Surrogate-model predictions

[estimated r²SCAN+rVV10] tetragonal Ba2ZrO4(001)/orthorhombic BaMgF4(010) interface: W_sep = 0.7 J/m^2
[estimated r²SCAN+rVV10] hexagonal Mg(10-11)/cubic Mo3Ga(100) interface: W_sep = 2.6 J/m^2
[estimated r²SCAN+rVV10] cubic Pd3Sn(111)/tetragonal TiAl(001) interface: W_sep = 4.1 J/m^2
[estimated r²SCAN+rVV10] MAX-phase Ti2AlN(0001)/cubic Cs2TeBr6(111) interface (remark: this method failed a lab check: work of separation): W_sep = 1.8 J/m^2
[estimated r²SCAN+rVV10] Pm-3m YbIn(110) on Fm-3m Cu(100): W_sep = 2.8 J/m^2
[estimated r²SCAN+rVV10] cubic V3Sn(111)/tetragonal Sn(101) interface: W_sep = 2.8 J/m^2
[estimated r²SCAN+rVV10] I4/mmm OsAl2(101) on I41/a HfGeO4(112): W_sep = 2.3 J/m^2
[estimated r²SCAN+rVV10] hexagonal MgB2(10-11)/cubic LaPb3(110) interface: W_sep = 1.5 J/m^2
[estimated r²SCAN+rVV10] TiAl(101) bonded to TiSi2(001) (C49 structure) (remark: this method has passed no lab check, and failed one on pairs that react): W_sep = 3.3 J/m^2
[estimated r²SCAN+rVV10] β′-TaRu(110)/trigonal Mg4Ta2O9(0001) interface (remark: this method failed a lab check: work of separation): W_sep = 1.4 J/m^2
[estimated r²SCAN+rVV10] Pnnm Ti2Se(100) on P63/mmc Tb(10-11): W_sep = 2.9 J/m^2
[estimated r²SCAN+rVV10] Cmcm NbB(010) on R-3m CuAlO2(01-12) (remark: this method failed a lab check: work of separation): W_sep = 1.9 J/m^2
[estimated r²SCAN+rVV10] Pm-3m AuZn(100) on R-3c AlF3(01-12) (remark: this method failed a lab check: work of separation): W_sep = 0.5 J/m^2
[estimated r²SCAN+rVV10] hexagonal NbN(10-11)/cubic LaPd3(111) interface: W_sep = 2.8 J/m^2
[estimated r²SCAN+rVV10] P21/c Pt5Se4(001) on P42/m PdS(110) (remark: this method failed a lab check: work of separation): W_sep = 0.8 J/m^2
[estimated r²SCAN+rVV10] cubic La(111)/cubic LaMg2(111) interface: W_sep = 1.9 J/m^2
[estimated r²SCAN+rVV10] Pm-3m PrB6(111) on P-3m1 Sc2C(0001): W_sep = 2.8 J/m^2
[estimated r²SCAN+rVV10] I4/mcm CoSn2(110) on Im-3m Ta(111): W_sep = 4 J/m^2
[estimated r²SCAN+rVV10] rutile IrO2(110)/anti-Ruddlesden-Popper Ca4P2O(001) interface (remark: this method failed a lab check: work of separation): W_sep = 1.7 J/m^2
[estimated r²SCAN+rVV10] monoclinic HfO2(10-1)/trigonal ZrSe2(0001) interface: W_sep = 0.4 J/m^2
[estimated r²SCAN+rVV10] MAX-phase V2GaC(0001)/tetragonal TiAl(101) interface: W_sep = 5.2 J/m^2
[estimated r²SCAN+rVV10] Cu(111) bonded to SnO2(100) (rutile type) (remark: this method failed a lab check: a work of adhesion's change between two substrates): W_sep = 1.3 J/m^2
[estimated r²SCAN+rVV10] V(110) bonded to LiGaO2(010) (β-NaFeO2 type) (remark: this method failed a lab check: a work of adhesion's change between two substrates): W_sep = 2.9 J/m^2
[estimated r²SCAN+rVV10] C15 YRh2(110)/cubic RbCaF3(110) interface (remark: this method failed a lab check: work of separation): W_sep = 1.3 J/m^2
[estimated r²SCAN+rVV10] fcc Co(100)/orthorhombic Ag3AsS4(010) interface (remark: this method failed a lab check: work of separation): W_sep = 2 J/m^2
[estimated r²SCAN+rVV10] orthorhombic W2C(111)/cubic YN(100) interface (remark: this method failed a lab check: work of separation): W_sep = 2.8 J/m^2
[estimated r²SCAN+rVV10] P63/mcm Zr5Si3(10-10) on Fm-3m Pd(111): W_sep = 4.9 J/m^2
[estimated r²SCAN+rVV10] TaN(10-10) (P-62m)/α-Cr2O3(01-12) interface (remark: this method failed a lab check: work of separation): W_sep = 2.6 J/m^2
[estimated r²SCAN+rVV10] monoclinic Cu2SnS3(010)/orthorhombic Sb2S3(100) interface: W_sep = 0.4 J/m^2
[estimated r²SCAN+rVV10] monoclinic HfTe3(001)/hexagonal V2AlC(0001) interface: W_sep = 2.2 J/m^2
[estimated r²SCAN+rVV10] orthorhombic ScGe(111)/CsCl-type TmTl(111) interface: W_sep = 1.9 J/m^2
[estimated r²SCAN+rVV10] Fm-3m K2S(110) on I41/amd TiO2(101): W_sep = 0.7 J/m^2